Within an ML model of the study of a defect (r²SCAN, against HSE06's band edges), Cu at the Sr position in CaSr2RaS2O2 (space group #2) (remark: further charges may be stable) is found to have a defect formation energy at mid-gap under the most favorable growth conditions of 1.47 eV.

the GaPSb (Sb fraction 0.625)/In0.125Al0.125Ga0.75P heterojunction grown on GaAs(001) was studied in ML-HSE06 with spin–orbit coupling (remark: this method failed a lab check), where its CBO (In0.125Al0.125Ga0.75P relative to GaP0.375Sb0.625) equals -0.14 eV.

A (110)-oriented surface of VAg3Te4 (space group #215) was studied in ML-DFT (r2SCAN), where its ionization potential equals 4.47 eV.

Within ML-hybrid DFT (HSE06), TaMoAgO6 (space group #127) is found to have an estimated VBM–CBM gap of 2.11 eV.